# Learned estimates of DFT results for materials that may not exist (not calculations)

With ML-HSE06+SOC, we obtain for the HgxZn1−xSe (x = 0.1875)/GaSb interface grown on GaAs(001) (remark: this method failed a lab check) a conduction band lineup (GaSb measured from Hg0.1875Zn0.8125Se) of 0.41 eV.
With ML-HSE06+SOC, we obtain for the InxGa1−xAs (x = 0.3125)/In0.0625Al0.9375As0.125P0.875 interface grown on In0.375Al0.625As(001) (remark: this method failed a lab check) a conduction band lineup (In0.0625Al0.9375As0.125P0.875 measured from In0.3125Ga0.6875As) of 0.26 eV.